Estimates from a network trained on simulations (not calculations):

[ML-r²SCAN+U and HSE06] KNa2CoF6 (space group C2/c, monoclinic): electronic permittivity = 2.01
[ML-HSE06] Dy2TiSe5 (space group Pnma, orthorhombic): electronic permittivity = 9.8
[ML-HSE06] Zn2CuSn3F18 (space group Pna21, orthorhombic): electronic permittivity = 2.19
[ML-r²SCAN+U and HSE06] Mg7VO8 (space group P1): electronic permittivity = 3.18
[ML-r²SCAN] La3Al10FeN14 (space group P3, trigonal): electronic permittivity = 5.73
[ML-r²SCAN] La3CrO6 (space group Ia-3): electronic permittivity by r2SCAN = 4.52
[ML-r²SCAN+U and HSE06] V2Si4O11 (space group P1, triclinic): electronic permittivity = 2.89
[ML-r²SCAN] SbAsO2F6 (space group P-1, triclinic): electronic permittivity by r2SCAN = 2.20